Q: What does ML-r²SCAN with HSE06's shift give for amorphous Ge23Se51Te26 (remark: a learned potential made the glass; this method failed a lab check)?
A: The predicted Tauc gap is 1.21 eV.

Q: What does ML-r²SCAN with HSE06's shift give for glassy 25.3Al2O3-41.6HfO2-28.6SiO2-4.5Nb2O5 (mol%) (remark: a learned potential made the glass; this method failed a lab check)?
A: The predicted Tauc gap is 4.70 eV.

Q: What does ML-r²SCAN with HSE06's shift give for amorphous Al67Si33 oxynitride with 38% N (remark: a learned potential made the glass; this method failed a lab check)?
A: The predicted Tauc gap is 4.98 eV.

Task: estimate the ML-r²SCAN with HSE06's shift result for glassy 92SiO2-8BaO (mol%) (remark: a learned potential made the glass; this method failed a lab check).
Answer: predicted Tauc gap 6.92 eV